Machine-learning estimates for materials that may not exist (not simulated directly).

With ML-r2SCAN+U, we obtain for a CrO<sub>3</sub>Y(0001) slab [R-3, #148] a valence band maximum below the vacuum level of 3.60 eV.
With ML-r2SCAN+rVV10, we obtain for Pnma Sn2S3(101) on I4/mmm Sr4P2O(101), fit 3 (remark: this method failed a lab check) a work of interfacial separation of 0.92 J m⁻².
Calculations on a CuLaSb<sub>2</sub>(100) slab [Amm2, #38] with ML-DFT-r2SCAN yield a workfunction of 3.97 eV.
With ML-DFT-r2SCAN, we obtain for an O<sub>4</sub>VY(100) slab [I4<sub>1</sub>/amd, #141] (from the bulk band edges) a valence band maximum below the vacuum level of 7.99 eV.